According to ML-r²SCAN+rVV10 with HSE06 band edges, Zr on Nd's site in KNdS2 (R-3m) (remark: further charges may be stable; 4f levels left out) has a transition level above valence band (0/-1) of 3.14 eV.

According to ML-r²SCAN+rVV10 with HSE06 band edges, the O self-interstitial (O(i)) in YOCl (yttrium oxychloride) (R-3m, No. 166) (remark: further charges may be stable) has a transition level above valence band (0/-1) of 2.85 eV.

At the ML-r²SCAN with HSE06 band edges level, S at the N position (SN) in Li8N2Po (I41md, No. 109) (remark: further charges may be stable) shows a transition level above valence band (0/-1) of 2.91 eV.

According to ML-DFT-HSE06, W on Sb's site in Gd3SbO7 (Cmcm) (remark: further charges may be stable) has a transition level above valence band (0/-1) of 3.97 eV.

At the ML-DFT-HSE06 level, Be vacancy in BaBeSiSe4 (Ama2) (remark: further charges may be stable) shows a transition level above valence band (0/-1) of 1.03 eV.

According to ML-DD-RSH-CAM, an Ag vacancy (VAg) in CdAuAgSiTe4 (P1, No. 1) (remark: further charges may be stable) has a transition level above valence band (0/-1) of 0.01 eV.

According to ML-r²SCAN with HSE06 band edges, Zn on Al's site in AlN (P63mc) (remark: further charges may be stable) has a transition level above valence band (0/-1) of 1.16 eV.

According to ML-r²SCAN+rVV10 with HSE06 band edges, Cr at the Sb position (CrSb) in AlGaSb2 (R3m, No. 160) (remark: further charges may be stable) has a transition level above valence band (0/-1) of 0.38 eV.